Estimates, from a fitted model

Each compound, then its ML-estimated Young's modulus E [gigapascals]
AlTi₃CP: 275